1. GdRu₂ [Fd3̄m]: ML-r²SCAN absorption cross section per unit volume of a small sphere in water from 700 to 1350 nm 2.74 μm²/μm³